Calculated results with some random noise added

formula  space group  system  theory  remark  result
4H-SiC  -  P_C–Al_Si center  approximate HSE06  -  binding energy E_b (isolated defects minus complex) for neutral pair from neutral constituents 3.52 eV
w-AlN  -  Zn_Al–Y_Al center  approximate HSE06  -  (-/0) defect level above the top of the valence band 0.9 eV
B3 AlAs  -  v_Al–Si_Al center  approximate HSE06  Si_Al–v_Al can rearrange into a lower defect; v_Al can rearrange into a lower defect  binding energy E_b (isolated defects minus complex) for Si_Al⁺ + v_Al⁰ ⇌ (Si_Al–v_Al)⁺ -0.09 eV
orthorhombic HfO2  No. 29  Zr_Hf–Si_Hf center  approximate HSE06  -  binding energy E_b (isolated defects minus complex) for Fermi level in the middle of the gap -0.16 eV
tetragonal TiO2  No. 141  vacancy-mediated strontium diffusion on the titanium sublattice, anatase, charge state -6  approximate HSE06  The guest and the vacancy have formal charges of one sign, so they may repel, and be kept together only by the definition  [1 0 0] migration barrier 2.56 eV
beta-Ga2O3  C2/m  C on O's site next to Ge on Ga's site  approximate HSE06  C_O–Ge_Ga(+5) may not be converged; the host may rearrange around C_O–Ge_Ga(+5)  binding energy E_b (isolated defects minus complex) for C_O⁴⁺ + Ge_Ga⁺ ⇌ (C_O–Ge_Ga)⁵⁺ -1.44 eV
cubic Y2O3  No. 206  tin hopping between interstitial positions, bixbyite, charge state +4  approximate r2SCAN  -  migration energy (E_m) for three-dimensional transport 1.84 eV
α-quartz SiO2  P3221  vacancy of O next to interstitial H  approximate HSE06  -  binding energy E_b (isolated defects minus complex) for v_O⁰ + H_i⁻ ⇌ (v_O–H_i)⁻ 0.51 eV
tetragonal SnO2  No. 136  vacancy-mediated fluorine diffusion on the oxygen sublattice, rutile, charge state +3  approximate r2SCAN  The guest and the vacancy have formal charges of one sign, so they may repel, and be kept together only by the definition  migration energy (E_m) for three-dimensional transport 1.87 eV
Si-I  -  Zn_Si–Ga_Si center  approximate HSE06  -  binding energy E_b (isolated defects minus complex) for Fermi level in the middle of the gap 0.74 eV
CaF2  Fm-3m  interstitial F next to interstitial H  approximate HSE06  -  (0/+) defect level above the top of the valence band 0.49 eV
tetragonal HfSiO4  No. 141  v_Si–Ti_Hf center  approximate HSE06  Ti_Hf–v_Si can rearrange into a lower defect  (3-/-) defect level above the top of the valence band 2.3 eV
monoclinic ZnGaInO4  No. 10  v_In–Sn_Ga center, alloy in an ordered configuration  approximate HSE06  Sn_Ga–v_In(-1) can rearrange into a lower defect; Sn_Ga–v_In(-2) can rearrange into a lower defect; Sn_Ga–v_In can rearrange into a lower defect  (2-/-) defect level above the top of the valence band 1.43 eV
wurtzite GaN  P63mc  Be on Ga's site next to a vacancy of N  approximate HSE06  -  binding energy E_b (isolated defects minus complex) for Fermi level at the valence band maximum 1.93 eV
bixbyite In2O3  No. 206  F_i–Si_In center  approximate HSE06  Si_In–F_i(0) is lower with its parts further apart; Si_In–F_i can rearrange into a lower defect; F_i can rearrange into a lower defect  binding energy E_b (isolated defects minus complex) for Si_In⁺ + F_i⁻ ⇌ (Si_In–F_i)⁰ 0.49 eV
α-SnO  No. 129  K_Sn–In_Sn center  approximate HSE06  -  binding energy E_b (isolated defects minus complex) for neutral pair from neutral constituents 0.19 eV
monoclinic ZrHfO4  No. 7  N_O–Mg_Hf center, alloy in an ordered configuration  approximate HSE06  -  (2+/3+) defect level below the bottom of the conduction band 4.32 eV
zinc-blende ZnSe  -  v_Zn–v_Se center  approximate HSE06  -  binding energy E_b (isolated defects minus complex) for v_Se²⁺ + v_Zn⁻ ⇌ (v_Se–v_Zn)⁺ 1.65 eV
beta-Si3N4  P63/m  Si on N's site next to Ti on Si's site  approximate HSE06  some electrons of Si_N–Ti_Si(-3) may be the host's own  (3-/2-) defect level below the bottom of the conduction band 0.29 eV
zinc-blende InP  No. 216  v_In–Be_In center  approximate HSE06  Be_In–v_In can rearrange into a lower defect; v_In can rearrange into a lower defect  binding energy E_b (isolated defects minus complex) for Fermi level at the conduction band minimum -0.76 eV
diamond-cubic Ge  Fd-3m  N on Ge's site next to interstitial H  approximate HSE06  N_Ge–H_i(-1) may not be converged  binding energy E_b (isolated defects minus complex) for N_Ge⁰ + H_i⁻ ⇌ (N_Ge–H_i)⁻ 2.05 eV
ZB GaAs  -  v_As–Be_Ga center  approximate HSE06  the host may rearrange around Be_Ga–v_As(-2); v_As can rearrange into a lower defect  binding energy E_b (isolated defects minus complex) for Fermi level at the conduction band minimum -0.15 eV
CuAu-I ordered InGaAs2  P-4m2  C on As's site next to C on As's site, an ordered alloy  approximate HSE06  -  binding energy E_b (isolated defects minus complex) for C_As⁻ + C_As⁻ + 4 h⁺ ⇌ (C_As–C_As)²⁺ 1.12 eV
2H-WSe2  -  P_Se–Mo_W center  approximate HSE06  -  binding energy E_b (isolated defects minus complex) for Mo_W⁰ + P_Se⁰ ⇌ (Mo_W–P_Se)⁰ -0.2 eV
orthorhombic YF3  No. 62  cobalt hopping between interstitial positions, orthorhombic, charge state +3  approximate r2SCAN  At the highest saddle the closed shell isn't the lowest electronic state; If the spin changes on the way, to 4 unpaired electrons, the barrier in r2SCAN could be as low as 2.11 eV; If the spin changes on the way, to 4 unpaired electrons, the barrier in HSE06 could be as low as 1.87 eV; If the spin changes on the way, to 2 unpaired electrons, the barrier in r2SCAN in the smaller cell could be as low as 2.62 eV  [0 1 0] migration barrier 3.28 eV
wurtzite ZnO  -  Sn_Zn  approximate HSE06  at or just beyond a band edge in HSE06  (0/+) defect level below the bottom of the conduction band -0.15 eV
YOF  R-3m  Ni migration by the interstitial mechanism, rhombohedral, charge +2, unpaired electrons: 2  approximate r2SCAN  In r2SCAN the search met a form with two or more host atoms on other elements' sites, 2.5 eV under the path's top  energy barrier for migration within the (0 0 1) plane 2.28 eV
zinc-blende CdTe  -  v_Cd–Br_Te center  approximate HSE06  -  binding energy E_b (isolated defects minus complex) for neutral pair from neutral constituents 1.91 eV
MgO  Fm-3m  B on Mg's site next to a vacancy of O  approximate HSE06  B_Mg–v_O can rearrange into a lower defect  (-/0) defect level below the bottom of the conduction band 0.33 eV
monoclinic Al2O3  No. 12  antimony hopping between interstitial positions, θ-phase, charge state +5  approximate r2SCAN  -  [0 1 0] migration barrier 2.59 eV
zinc-blende GaP  No. 216  v_P–Zn_Ga center  approximate HSE06  -  (-/0) defect level above the top of the valence band 2.03 eV
hexagonal BeO  No. 186  gallium hopping between interstitial positions, wurtzite, charge state +1  approximate r2SCAN  -  energy barrier for migration within the (0 0 1) plane 1.63 eV